tetragonal Hf2CoAl8 [P4/mmm, tetragonal], (110) surface plane / ML-r2SCAN meta-GGA / workfunction: 4.33 eV
monoclinic Cu2B2SeS3 [C2, monoclinic], vacancy on the copper sublattice, Δμ at the growth limit of lowest defect ΔH_f / ML-r2SCAN with HSE06 band edges (remark: further charges may be stable) / midgap formation energy: -0.45 eV
tetragonal K2Ba9Ag3Sb [I4mm, tetragonal] / ML-r2SCAN+rVV10 / unscreened plasma frequency: 1.41 eV
monoclinic KCa3BiTe2 [Cc, monoclinic] / ML-r2SCAN meta-GGA / bulk modulus: 25.7 GPa
K6Si2O7 [P21/c], C on O's site / ML-DD-RSH-CAM (remark: further charges may be stable) / donor level (0/1+) above E_v: 3.56 eV
amorphous Se66La34 oxide / an ML model of a learned potential / mass density: 4.42 g cm⁻³
triclinic Ti4CuSiSeO13 [P-1, triclinic] / ML-r2SCAN+U / bulk modulus: 107 GPa
rhombohedral ZnSnO3 [R3c, rhombohedral], hydrogen interstitial / an ML model of the study of a defect (r2SCAN, against HSE06's band edges) (remark: further charges may be stable) / defect formation enthalpy at mid-gap E_F under the growth conditions most favourable to the defect: -0.40 eV
monoclinic C4H9NO [P2_1/c, monoclinic] / ML-HSE06 hybrid DFT / estimated bandgap energy: 6.70 eV
LaSi2 on AlN(000-1) / ML-r2SCAN meta-GGA / interfacial energy: 1.42 J/m2
rhombohedral KLiH6Pb2F12 [R-3, rhombohedral] / ML-HSE06 hybrid DFT / estimated bandgap energy: 7.00 eV
tetragonal HgP2 [P4_32_12, tetragonal], (001) surface plane / ML-r2SCAN meta-GGA / surface formation energy: 0.38 J/m2
P21/m ZrTe3(001) on Pbam Bi2Al4O9(001) / ML-r2SCAN+rVV10 (remark: this method failed a lab check) / work of separation W_sep: 0.22 J/m2
Zn32S31 [P-43m], interstitial Na, in the growth that favours it most / ML-r2SCAN+rVV10 with HSE06 band edges (remark: further charges may be stable) / midgap formation energy: 0.99 eV
tetragonal Hf10Zr15Se48 [P4/nmm, tetragonal] / ML-r2SCAN meta-GGA / rigidity modulus: 25.3 GPa
AlSiO3 [P-31m], N on O's site, in the growth that favours it most / ML-r2SCAN with HSE06 band edges (remark: further charges may be stable) / midgap formation energy: 1.60 eV